Neural-network predictions for possibly hypothetical materials (not calculations).

* RhPSe [No. 198], (100) surface: ML-r2SCAN+rVV10 VBM depth below vacuum 5.2 eV
* (N₂SF₇)(PF₆) [No. 14], (100) surface: ML-r2SCAN+rVV10 VBM depth below vacuum 9.7 eV
* NaBC [No. 64], (201) surface: ML-r2SCAN meta-GGA VBM depth below vacuum 2.5 eV
* Be₂Ge₂C₃ [No. 137], (001) surface: ML-r2SCAN meta-GGA VBM depth below vacuum 4.0 eV